Estimates only: a machine-learned model predicted what each named method would give, and no value below is a calculation or measurement. Some random noise has been added.

The predicted work of separation after relaxation for Cu(111) bonded to N-ended TaN(10-12) (tungsten carbide structure) with Ti at an areal density of 1.9 nm^-2 in between (remark: this method has passed no lab check, and failed one on pairs that react), using surrogate r2SCAN+rVV10, is about 2.3 J/m².
The short answer is that the surrogate r2SCAN relaxed work of adhesion for the CuAu(101)/SiC(11-20) (4H structure) boundary decorated with N at an areal density of 12.1 nm^-2 (remark: not checked against measurements) is 0.95 J/m2.
The association energy (energy released on pairing, with all species neutral) for Cl substituting for N and an interstitial C atom in adjacent positions in the BN (F-43m) lattice, according to surrogate HSE06, is 2.5 eV.
In the surrogate HSE06 description of H substituting for As and a single O interstitial in adjacent positions in the zinc-blende AlAs lattice, the pair binding energy (energy of the isolated neutral defects minus that of the neutral pair) is 3.19 eV.
In this work, the pair binding strength (energy by which the neutral pair lies below its separate neutral constituents) for interstitial F directly beside a single Br atom replacing As in GaAs at the surrogate HSE06 level is about 2.2 eV.
Method: surrogate r2SCAN; property: interface segregation energy (lowest-energy interface site minus semiconductor bulk site); structure: a single Cu interstitial at the interface of La on Si(110) (remark: an idealized interface); value: -2.2 eV.
Modelling the Mo3Si/Si(111) interface with one Sb atom in place of a host Si atom (remark: an idealized interface) with surrogate r2SCAN, one finds that the segregation energy (final minus initial energy as the dopant leaves the semiconductor interior for the best interface site) is about -0.4 eV.
Applied to a defect pair in zinc-blende InP with a single Mo interstitial next to Sb on the P sublattice, surrogate HSE06 gives the pair stabilization energy (energy saved by combining two neutral defects into a neutral complex) as 0.20 eV.
For a system consisting of the In(101)/Nb-ended NbB2(0001) (aluminium diboride structure) interface with Cr at 2.7 atoms per nm² (remark: this method has passed no lab check, and failed one on pairs that react), the surrogate r2SCAN+rVV10 relaxed work of separation is about 3.56 J/m².
